ML-r²SCAN+rVV10 with HSE06 band edges gives cubic PbS(100) on tetragonal BaSe₃(100), fit 4 a valence offset (film less substrate) of 1.30 eV.
ML-r2SCAN gives triclinic LiCuTe₂ (space group P-1) a static permittivity of 28.6.